Estimates, from a fitted model

For each compound: ML-estimated band gap E_g [electron volts]; ML-estimated dielectric constant; ML-estimated θ_D [K]
Gd0.9Nd0.1H3O3: 5.64 13.7 385
RbAg5(AsS4)2: 1.99 9.5 193
CrSCl: 1.62 9.0 296
Ag2BeSi0.75Ge0.25O4: 2.95 9.1 368
As5IO7 (P2_1/c, No. 14): 3.20 9.4 231
Nb4SiO8: 0.64 23.9 512
Cs2SiCdGe3Te10: 1.11 11.9 137
Cd2P3Sb: 1.36 14.4 255
Eu2ZnGe2Se0.06S5.94O: 2.35 9.6 265
Sb0.64Bi0.36SI: 1.70 52 145
NaBiPbO3: 2.52 21.2 200
Pt3Hg2O7 (P31c): 1.31 13.0 222
CeP4S12: 2.43 7.4 223
NiGaSe0.99O0.01: 0.86 16.6 276
B1.96BaEr0.04Se4: 2.70 10.0 195
MgPdMoS6: 1.31 12.4 264
Rb2TeF6: 5.00 7.2 190
Cd0.47Cu0.53Se: 1.14 11.2 205
CsKCl2: 8.18 5.7 176
NdTl2As2S7: 1.92 17.9 189
LiFe0.1Sb0.9O3: 3.13 13.6 540
Na9Ge6SbS19: 2.70 9.0 236
RbTaS6W: 1.65 14.6 169
LiLuS2 (R-3m): 3.68 14.3 304